compound, space group, system, method, remark, IP [eV]
Sr2Cu3O4At2, I4/mmm, "(112) surface, from the bulk band edges", ML-HSE06, -, 5.01
TlLa2SbO6 (112), "P21/c, monoclinic", from the bulk band edges, ML-r2SCAN, -, 5.33
SnMnF6 (tin manganese fluoride), "R-3m, rhombohedral", "(10-10)-oriented surface, from the bulk band edges", ML-r²SCAN+U, -, 7.95
K4CdAsP (10-3), "P21/m, monoclinic", from the bulk band edges, ML-r²SCAN+rVV10, -, 2.44
Ag2GaAlO4 (silver gallium aluminum oxide), "P-3m1, trigonal", "(10-10)-oriented surface, from the bulk band edges", ML-r2SCAN, -, 5.79
Bi6SeS10 (0001), "R-3m, rhombohedral", from the bulk band edges, ML-r²SCAN+rVV10, -, 6.32
CsPb2I5 (cesium lead iodide), "I4/mcm, tetragonal", "(102)-oriented surface, from the bulk band edges", ML-HSE06, -, 6.28
CaAl12Zn3O21 (calcium aluminum zinc oxide), "Cmmm, orthorhombic", "(150)-oriented surface, from the bulk band edges", ML-r2SCAN, -, 4.14
RaMnPoO6, P312, "(11-21) surface, from the bulk band edges", ML-r²SCAN+U, -, 6.55
Pt31MoS32, Imm2, "(110) surface, from the bulk band edges", ML-HSE06, -, 5.93
BiSbS3, Pnma, "(210) surface, from the bulk band edges", ML-r²SCAN+rVV10, -, 5.73
Ca2CrSbO6 (10-1), "P21/c, monoclinic", from the bulk band edges, ML-r²SCAN+U, -, 5.61
Mg2ScPaN4, P2/m, "(111) surface, from the bulk band edges", ML-r2SCAN, -, 3.86
Ra2Mn3Zn2B6O18 (20-1), "C2/m, monoclinic", from the bulk band edges, ML-HSE06, -, 6.31
ZrTiFe2SnPtO12 (100), "P42nm, tetragonal", from the bulk band edges, ML-HSE06, -, 7.60
lithium gadolinium double molybdate (101), "I-4, tetragonal", from the bulk band edges, ML-HSE06, -, 8.03
HfS4 (hafnium sulfide), "C2/c, monoclinic", "(10-1)-oriented surface, from the bulk band edges", ML-HSE06, -, 5.96
AlSiCN (11-20), "R3m, rhombohedral", from the bulk band edges, ML-r2SCAN, -, 5.59
Sr2AlSbO5, Pca21, "(100) surface, from the bulk band edges", ML-r2SCAN, -, 5.40
SnTi3O8 (tin titanium oxide), "P-1, triclinic", "(01-1)-oriented surface, from the bulk band edges", ML-HSE06, -, 8.64
chloronitrobenzene (001), "P-1, triclinic", from the bulk band edges, ML-r2SCAN, -, 5.97
LiLuMo2O8 (lithium lutetium molybdenum oxide), "I-4, tetragonal", "(110)-oriented surface, from the bulk band edges", ML-r2SCAN, -, 8.51
Tm2GeTe4 (011), "P1, triclinic", from the bulk band edges, ML-HSE06, 4f levels left out, 5.35
Ra(OH)2 (001), "Pnma, orthorhombic", from the bulk band edges, ML-HSE06, -, 5.70
Li3Co3Bi2Te2O13 (10-1), "C2, monoclinic", from the bulk band edges, ML-r²SCAN+U, -, 5.50
CuTmO2, R-3m, "(01-12) surface, from the bulk band edges", ML-r2SCAN, 4f levels left out, 4.76
SrSnTe2, P21/c, "(011) surface, from the bulk band edges", ML-r²SCAN+rVV10, -, 4.52
CaAgSeF (101), "P4/nmm, tetragonal", from the bulk band edges, ML-r2SCAN, -, 4.73
Sr3Ti2O7 (strontium titanium oxide), "I4/mmm, tetragonal", "(001)-oriented surface, from the bulk band edges", ML-r2SCAN, -, 4.00
barium magnesium carbonate (100), "P21/m, monoclinic", from the bulk band edges, ML-HSE06, -, 7.18
Mg2ScTaO6, P21/m, "(10-1) surface, from the bulk band edges", ML-r2SCAN, -, 6.38
InZrSbO6, P321, "(10-10) surface, from the bulk band edges", ML-HSE06, -, 8.66